Surrogate-model predictions

Compound, Method, Remark, Work per unit area to separate the interface into two free surfaces [J/m^2]
Pnma SrRuO3(100) on P63/mmc WS2(0001), estimated r2SCAN+rVV10, this method failed a lab check: work of separation, 0.8
Pbcn FeAl3Si2(001) on I4/mmm Ba2SnO4(001), estimated r2SCAN+rVV10, this method failed a lab check: work of separation, 2.17